Machine-learning estimates.

Q: What does ML-r2SCAN+rVV10 give for the RhTe2–monolayer InSe interface?
A: The unrelaxed work of separation W_sep is 0.3 J m-2.

Task: estimate the ML-r2SCAN+rVV10 result for the Bi(0001)–monolayer InSe interface.
Answer: unrelaxed work of separation W_sep 0.3 J m-2

Task: estimate the ML-r2SCAN+rVV10 result for the VTe2–monolayer antimonene interface.
Answer: unrelaxed work of separation W_sep 0.2 J m-2

Q: What does ML-r2SCAN+rVV10 give for the ZrSiTe–monolayer GaTe interface?
A: The unrelaxed work of separation W_sep is 0.2 J m-2.

Task: estimate the ML-r2SCAN+rVV10 result for the In(101)–monolayer GeS interface.
Answer: unrelaxed work of separation W_sep 0.5 J m-2

Q: What does ML-r2SCAN+rVV10 give for the Ru(10-11)–monolayer α-In2Se3 (octahedral In down) interface?
A: The unrelaxed work of separation W_sep is 3.7 J m-2.

Task: estimate the ML-r2SCAN+rVV10 result for the Os(0001)–monolayer WSSe (S side down) interface.
Answer: unrelaxed work of separation W_sep 1.4 J m-2

Q: What does ML-r2SCAN+rVV10 give for monolayer MoTe2 on Sn(100)?
A: The unrelaxed work of separation W_sep is 0.4 J m-2.

Task: estimate the ML-r2SCAN+rVV10 result for the TaC(100)–monolayer PdSe2 interface.
Answer: unrelaxed work of separation W_sep 1.5 J m-2

Task: estimate the ML-r2SCAN+rVV10 result for monolayer MoSi2N4 on HfN(100).
Answer: unrelaxed work of separation W_sep 0.8 J m-2

Q: What does ML-r2SCAN+rVV10 give for the TaN(110)–monolayer BiOBr interface?
A: The unrelaxed work of separation W_sep is 1.6 J m-2.